Estimates for ideal, clean interfaces

compound & method & remark & work of separation per unit area [J m-2] \\
\hline
Cmmm Ta5B6(010) on P4/mmm TaRu(110) & estimated r2SCAN+rVV10 & - & 6.1 \\
orthorhombic NiSi(001)/hexagonal Ho(0001) interface & estimated r2SCAN+rVV10 & - & 3.7 \\
hexagonal Si$_{3}$N$_{4}$(10$\bar{1}$0)/M'-GdTaO$_{4}$(010) interface & estimated r2SCAN+rVV10 & - & 1.6 \\
orthorhombic CoB(210)/cubic KBr(110) interface & estimated r2SCAN+rVV10 & this method failed a lab check: work of separation & 0.5 \\
I4/mcm TiSb2(110) on Pm-3n V3Si(111) & estimated r2SCAN+rVV10 & - & 3.1 \\
Fd-3m LuRh2(100) on Fd-3m MgIn2S4(100) & estimated r2SCAN+rVV10 & this method failed a lab check: work of separation & 2.9 \\
cubic Nb$_{3}$Sn(100)/tetragonal AgYTe$_{2}$(001) interface & estimated r2SCAN+rVV10 & this method failed a lab check: work of separation & 1.8 \\
tetragonal MoSi$_{2}$(001)/trigonal ZrS$_{2}$(0001) interface & estimated r2SCAN+rVV10 & this method failed a lab check: work of separation & 0.8 \\
orthorhombic YSi(010)/orthorhombic MoO$_{3}$(100) interface & estimated r2SCAN+rVV10 & this method failed a lab check: work of separation & 3.1 \\
tetragonal Ni$_{3}$P(100)/cubic Li$_{2}$Se(110) interface & estimated r2SCAN+rVV10 & this method failed a lab check: work of separation & 1.1 \\
P63/mmc MnAs(10-10) on I4/mmm TiGa3(112) & estimated r2SCAN+rVV10 & - & 1.8 \\
tetragonal V$_{8}$N(110)/fcc Ni(110) interface & estimated r2SCAN+rVV10 & - & 5 \\
hexagonal InGaO$_{3}$(0001)/rhombohedral CrGeTe$_{3}$(0001) interface & estimated r2SCAN+rVV10 & - & 0.3 \\
rhombohedral PtTe(0001)/tetragonal Ti$_{2}$N(111) interface & estimated r2SCAN+rVV10 & - & 2.2 \\
orthorhombic CoGe$_{2}$(111)/hexagonal Hf$_{2}$S(0001) interface & estimated r2SCAN+rVV10 & - & 3.8 \\
Fm-3m RaF2(111) on P42/mnm FeGa3(111) & estimated r2SCAN+rVV10 & - & 1 \\